Machine-learning estimates, not calculations

formula	symmetry	system	theory	remark	result
monoclinic ZrO2	-	Sn_Zr-Y_Zr pair	estimated HSE06	shallow levels aren't counted	(0/-1) level measured from the valence band maximum 0.66 eV
diamond	-	first-neighbour pair formed by a single Al atom replacing C and interstitial K	ML-predicted HSE06	-	Fermi-level-dependent binding energy at the conduction band's bottom 1.25 eV
bulk 2H-MoS2	-	nearest-neighbour configuration of the Al_Mo substitutional defect and the P-on-S substitution	surrogate HSE06	-	binding energy of the complex formed via Al_Mo(-1) + P_S(-1) + 2 h⁺ → Al_Mo–P_S(0) 0.5 eV
wurtzite ZnO	-	interstitial N and Na on the Zn sublattice on neighbouring sites	ML-predicted HSE06	-	binding energy evaluated at the valence band's top 1.61 eV
Al2O3	C2/m	Sb interstitial [0], θ-phase	ML-r2SCAN	-	hopping barrier for long-range diffusion 0.24 eV
monoclinic Ga2O3	-	Mg atom occupying a Ga site beside C substituting for Ga	estimated HSE06	-	reaction energy gain for C_Ga(+2) + Mg_Ga(0) → C_Ga–Mg_Ga(+2) 0.72 eV
monoclinic HfO2	-	single Hf vacancy as a nearest neighbour of the Y_Hf substitutional defect	ML-HSE06	-	E_B (neutral) 0.96 eV
α-GaN	-	one Ta atom in place of a host Ga atom as a nearest neighbour of one H atom in an interstitial position	ML-HSE06	-	neutral binding energy 1.93 eV
bixbyite In2O3	-	Nb_In-Zr_In complex	ML-HSE06	-	binding energy for all-neutral constituents -0.56 eV
SnO2	P42/mnm	vanadium migration by the interstitial mechanism, rutile, charge +2	ML-estimated DFT-r2SCAN	-	migration barrier 0.97 eV
GaP	-	interstitial La atom, q = +3, zinc-blende	ML-r2SCAN	-	rate-limiting migration barrier 1.46 eV
4H-SiC	P63mc	substitutional Pd on the Si site next to interstitial vanadium	surrogate HSE06 hybrid DFT	shallow levels aren't counted	(+2/+1) CTL above the VBM 0.48 eV
cubic Sc2O3	Ia-3	nearest-neighbour configuration of an interstitial Na atom and the B-on-Sc substitution	ML-predicted HSE06	shallow levels aren't counted	E(-2/-3) − E_VBM 5.68 eV
SiGe, ordered as zinc blende (the real alloy is random)	-	Sb at a site normally held by Ge with a single La atom replacing Ge as its nearest neighbour	ML-estimated HSE06	-	Fermi-level-dependent binding energy at the conduction band's bottom 0.33 eV
α-quartz SiO2	-	complex of a single Li interstitial and the P_Si substitutional defect at nearest-neighbour separation	ML-predicted HSE06	-	binding energy, neutral complex from neutral partners 3.88 eV
diamond cubic Si	Fd-3m	Cu at an interstitial site paired with an extra Mn atom between lattice sites at nearest-neighbour distance	ML-estimated HSE06	shallow levels aren't counted	ε(+2/+1) above the valence band maximum 0.52 eV
crystalline InGaZnO4, with Ga and Zn ordered in rows	-	Be_Zn-W_In pair	ML-HSE06	shallow levels aren't counted	ε(+2/+1) referenced to the valence band edge 2.67 eV
HfZrO4	Pc	nearest-neighbor pair of Zr substituting for O and Ta at a Hf site, an ordered alloy	ML-estimated HSE06	-	association energy for Ta_Hf(-2) + Zr_O(-2) → Ta_Hf–Zr_O(-4) 1.75 eV
MgO	Fm-3m	Ga_Mg-Sr_Mg complex	surrogate HSE06	-	binding energy (positive if they attract) (Ga_Mg(-1) + Sr_Mg(0) → Ga_Mg–Sr_Mg(-1)) 0.21 eV
zinc-blende ZnSe	F-43m	B occupying one Zn site next to substitutional Ge on the Zn site	surrogate HSE06	-	binding energy associated with B_Zn(+1) + Ge_Zn(+2) → B_Zn–Ge_Zn(+3) -0.46 eV
quartz-type GeO2	-	Be in place of one Ge atom paired with a F_O substitution	surrogate HSE06	shallow levels aren't counted	transition level for +1/0 relative to the VBM 1.53 eV
Si2N2O	Cmc21	interstitially diffusing Al [0], orthorhombic	estimated r2SCAN	-	migration barrier 0.74 eV
zinc-blende GaAs	F-43m	nearest-neighbor pair of P substituting for Ga and Ca substituting for Ga	ML-HSE06	shallow levels aren't counted	thermodynamic charge transition level (+1/-1) from the valence band 1.12 eV
zinc-blende ZnS	F-43m	complex of the S vacancy and a Li interstitial	ML-HSE06	-	complex binding energy for total charge +3 -0.72 eV